| crystal | symmetry | theory | predicted bandgap energy [eV] |
|---|---|---|---|
| monoclinic HfGeSe3 | P2_1/m, no. 11 | ML-hybrid DFT (HSE06) | 0.82 |
| C7H13N5 | P-1 | ML-hybrid DFT (HSE06) | 5.10 |
| tetragonal cadmium aluminum selenide (CdAl2Se4) | I-4, no. 82 | ML-hybrid DFT (HSE06) | 3.11 |
| monoclinic MoTe2O7 | P2_1/c, no. 14 | ML-hybrid DFT (HSE06) | 4.01 |